Surrogate-model predictions for possibly hypothetical materials:

With ML-r²SCAN+rVV10, we obtain for P2Te3 (610) (space group Pnma, orthorhombic) an ionization potential of 4.84 eV.